# Neural-network predictions for known or invented materials (not first-principles results)

Task: estimate the ML-r2SCAN+rVV10 result for non-crystalline Ti0.57La0.43O1.78 (remark: a learned potential made the glass).
Answer: per-atom formation energy -3.6 eV/atom

Q: What does ML-r2SCAN+rVV10 give for non-crystalline Se0.67W0.23Ge0.1 (remark: a learned potential made the glass)?
A: The per-atom formation energy is -0.4 eV/atom.

Task: estimate the ML-r2SCAN+rVV10 result for non-crystalline Zn0.67Ga0.28In0.05Ox (remark: a learned potential made the glass).
Answer: per-atom formation energy -1.7 eV/atom

Task: estimate the ML-r2SCAN+rVV10 result for non-crystalline Ti0.36Te0.33In0.31 (remark: a learned potential made the glass).
Answer: per-atom formation energy -0.3 eV/atom

Task: estimate the ML-r2SCAN+rVV10 result for amorphous O55Ta35N10 at 2.310 g/cm³ (remark: a learned potential made the glass).
Answer: per-atom formation energy -2.6 eV/atom

Q: What does ML-r2SCAN meta-GGA give for a-Zr-Si (30 at.% Si, balance Zr) (remark: a learned potential made the glass)?
A: The per-atom formation energy is -0.5 eV/atom.

Q: What does ML-r2SCAN+rVV10 give for non-crystalline S0.49Ag0.28Ge0.18Te0.05 (remark: a learned potential made the glass)?
A: The per-atom formation energy is -0.2 eV/atom.

Q: What does ML-r2SCAN+rVV10 give for amorphous In46B29Sr25 oxynitride with 42% N (remark: a learned potential made the glass)?
A: The per-atom formation energy is -1.7 eV/atom.

Task: estimate the ML-r2SCAN+rVV10 result for non-crystalline hafnium boron oxynitride (B/(Hf+B) = 0.16, N/(N+O) = 0.4) (remark: a learned potential made the glass).
Answer: per-atom formation energy -2.7 eV/atom

Q: What does ML-r2SCAN+rVV10 give for non-crystalline Li0.47In0.3Zr0.23O1.15 (remark: a learned potential made the glass)?
A: The per-atom formation energy is -2.5 eV/atom.

Q: What does ML-r2SCAN+rVV10 give for non-crystalline Te0.4Se0.31Si0.29 (remark: a learned potential made the glass)?
A: The per-atom formation energy is -0.2 eV/atom.

Task: estimate the ML-r2SCAN+rVV10 result for non-crystalline Zn0.37Ga0.29Sn0.27Al0.07O1.45 (remark: a learned potential made the glass).
Answer: per-atom formation energy -1.9 eV/atom

Q: What does ML-r2SCAN meta-GGA give for a-W0.67P0.21Ti0.12 (remark: a learned potential made the glass)?
A: The per-atom formation energy is 0.0 eV/atom.

Task: estimate the ML-r2SCAN+rVV10 result for non-crystalline (HfO₂)₀.₉₆₄(Ga₂O₃)₀.₀₃₆ (remark: a learned potential made the glass).
Answer: per-atom formation energy -3.6 eV/atom

Q: What does ML-r2SCAN+rVV10 give for amorphous Si52B48 oxynitride with 32% N (remark: a learned potential made the glass)?
A: The per-atom formation energy is -2.1 eV/atom.

Task: estimate the ML-r2SCAN+rVV10 result for non-crystalline Ta0.81Si0.19O2.41 (remark: a learned potential made the glass).
Answer: per-atom formation energy -3.0 eV/atom